Estimates for ideal, clean interfaces

hexagonal V₂GaC(0001)/tetragonal tungsten trioxide (001) | estimated r2SCAN+rVV10 (remark: this method failed a lab check: work of separation) | interfacial work of separation 2.33 J/m²
rhombohedral antimony(01-15)/rhombohedral SrSn₂As₂(0001) | estimated r2SCAN+rVV10 | interfacial work of separation 0.39 J/m²
CuZn(110) bonded to zirconium silicate (100) | estimated r2SCAN+rVV10 (remark: this method failed a lab check: a work of adhesion's change between two substrates) | interfacial work of separation 0.76 J/m²
orthorhombic barium germanate (001)/monoclinic calcium dialuminate (100) | estimated r2SCAN+rVV10 | interfacial work of separation 1 J/m²
cubic Co₂FeAl(100)/cubic niobium(100) | estimated r2SCAN+rVV10 | interfacial work of separation 4.55 J/m²
cubic iron monosilicide (110)/cubic lead sulfide (110) | estimated r2SCAN+rVV10 | interfacial work of separation 1.57 J/m²
cubic indium monotelluride (100)/cubic platinum(111) | estimated r2SCAN+rVV10 | interfacial work of separation 2.13 J/m²
P4/nmm BaHI(001) on I4/mmm Rb2HgO2(001) | estimated r2SCAN+rVV10 | interfacial work of separation 0.15 J/m²
hexagonal Sc₅Si₃(0001)/cubic zinc selenide (111)B | estimated r2SCAN+rVV10 (remark: this method failed a lab check: work of separation) | interfacial work of separation 2.04 J/m²
orthorhombic SRO(100)/monoclinic lanthanum tantalate (100) | estimated r2SCAN+rVV10 (remark: this method failed a lab check: work of separation) | interfacial work of separation 1.92 J/m²
Cu₃Au(111) bonded to calcium molybdate (001) | estimated r2SCAN+rVV10 (remark: this method failed a lab check: a work of adhesion's change between two substrates) | interfacial work of separation 0.51 J/m²
Pm-3m FeCo(110) on I-43m Pd16S7(110) | estimated r2SCAN+rVV10 | interfacial work of separation 3.04 J/m²
tetragonal bismuth oxyiodide (001)/orthorhombic Sr₃Sn₂O₇(100) | estimated r2SCAN+rVV10 | interfacial work of separation 0.35 J/m²
Fd-3m TiW(110) [bcc (110)] on P63/mmc Os(10-10) | estimated r2SCAN+rVV10 | interfacial work of separation 6.15 J/m²
cubic vanadium(100)/cubic sodium chloride (100) | estimated r2SCAN+rVV10 (remark: this method failed a lab check: work of separation) | interfacial work of separation 0.33 J/m²
cubic NiMnSb(100)/hexagonal SrAg₅(0001) | estimated r2SCAN+rVV10 | interfacial work of separation 2.28 J/m²
Cmc21 K2Se3(010) on Pbcn Rh2O3(100) | estimated r2SCAN+rVV10 | interfacial work of separation 1.53 J/m²
monoclinic Hf₂Te(001)/cubic strontium oxide (100) | estimated r2SCAN+rVV10 (remark: this method failed a lab check: work of separation) | interfacial work of separation 1.01 J/m²
cubic ruthenium aluminide (100)/hexagonal YCuO₂(11-20) | estimated r2SCAN+rVV10 (remark: this method failed a lab check: work of separation) | interfacial work of separation 2.16 J/m²
hexagonal nickel antimonide (10-10)/orthorhombic gallium(001) | estimated r2SCAN+rVV10 | interfacial work of separation 1.36 J/m²
P63/mmc Ti(0001) on R-3 ZnGeO3(0001) | estimated r2SCAN+rVV10 (remark: this method failed a lab check: work of separation) | interfacial work of separation 2.46 J/m²
orthorhombic Zr₂Se(100)/tetragonal zirconia(100) | estimated r2SCAN+rVV10 (remark: this method failed a lab check: work of separation) | interfacial work of separation 1.36 J/m²
rhombohedral sodium lutetium sulfide (0001)/monoclinic lutetium pyrosilicate (110) | estimated r2SCAN+rVV10 | interfacial work of separation 0.58 J/m²
cubic lead telluride (111)/hexagonal molybdenum diselenide (0001) | estimated r2SCAN+rVV10 | interfacial work of separation 0.28 J/m²
Ia-3 Dy2O3(110) on R-3 ZnTiO3(10-14) | estimated r2SCAN+rVV10 | interfacial work of separation 1.89 J/m²
I4/mcm CuAl2(110) on Pm-3m CsPbCl3(100) | estimated r2SCAN+rVV10 (remark: this method failed a lab check: work of separation) | interfacial work of separation 0.86 J/m²
tetragonal TaMoN(001)/cubic niobium monoxide (100) | estimated r2SCAN+rVV10 | interfacial work of separation 3.65 J/m²
rhombohedral boron subarsenide (01-12)/hexagonal gallium(II) sulfide (0001) | estimated r2SCAN+rVV10 | interfacial work of separation 0.95 J/m²
cubic gold(100)/hexagonal Ti₂GaC(0001) | estimated r2SCAN+rVV10 | interfacial work of separation 4.39 J/m²
tetragonal titanium aluminide (110)/orthorhombic Sr₂PdO₃(001) | estimated r2SCAN+rVV10 (remark: this method failed a lab check: work of separation) | interfacial work of separation 1.73 J/m²
cubic TiTc(111)/hexagonal cadmium sulfide (0001)A | estimated r2SCAN+rVV10 (remark: this method failed a lab check: work of separation) | interfacial work of separation 3.04 J/m²
hexagonal thallium(10-10)/orthorhombic germanium monosulfide (100) | estimated r2SCAN+rVV10 (remark: this method failed a lab check: work of separation) | interfacial work of separation 0.48 J/m²